ML-r2SCAN predicts that Dy16O23(O2) (P1) has a low-frequency dielectric constant of 14.0. ML-r2SCAN predicts that BaMoO4 (barium molybdate) (P21/c) has a low-frequency dielectric constant of 10.7. ML-r2SCAN+U and PBEsol+U predicts that CaMnV3ZnF15 (P-1) has a low-frequency dielectric constant of 7.4. ML-r2SCANh gives ordered In0.4Ga0.6P (I-4m2) a low-frequency dielectric constant of 11.3. ML-HSE06 predicts that Ni2SiO4 (nickel orthosilicate) (P4122) has a low-frequency dielectric constant of 8.6. ML-r2SCAN predicts that Fr3VO(CO3)(O2)2 (Cm) has a low-frequency dielectric constant of 7.2. ML-r2SCAN gives BiInF6 (R-3) a low-frequency dielectric constant of 9.0. ML-r2SCAN and HSE06 predicts that RbFe2O3 (Cmcm) has a low-frequency dielectric constant of 10.1. ML-r2SCAN predicts that AgCr5S8 (Cm) has a low-frequency dielectric constant of 14.5. ML-r2SCAN predicts that Li3ScSe3 (R-3) has a low-frequency dielectric constant of 12.9. ML-r2SCAN and r2SCAN+rVV10 gives Sr2BaSnSe4 (P2/m) a low-frequency dielectric constant of 31.6. ML-r2SCAN predicts that YNbN4 (I41md) has a low-frequency dielectric constant of 46.0.